Formula, Space group, Case, Theory, Result
In7Ga24VN32, P-43m, (111) surface, ML-RPBE, RPBE adsorption energy of H -0.99 eV
TcSb4, Cm, (11-1) surface, an ML model of the study of adsorption in HSE06+D4 (starting from r2SCAN+rVV10's structures), energy of adsorption of CO from the D4-corrected HSE06 hybrid functional -1.75 eV